Estimates, from a fitted model

Columns: ML-estimated bulk modulus [GPa]; ML-estimated coefficient of thermal conductivity [W m⁻¹ K⁻¹]; ML-estimated volume per atom [Å³/atom]
V₂SeO₈ [C2] is 46.7, 3.12, 12.79
Zn₄Ru₃SeO₁₂ is 138, 2.72, 11.52
La₀.₃Ce₀.₇Co₂P₂ is 134, 4.94, 15.03
Na₂SBr₆ [Fm3̄m] is 16.2, 0.71, 29.1
Bi₃ScO₆ is 76, 1.38, 15.52
Sn₁₂Pd [I4/mmm] is 54, 22.4, 26.0
Ca1.94Ba0.06Ni7P4 is 140, 20.8, 13.66
Er₆Hg₂As₄O₂₁ is 127, 2.07, 13.26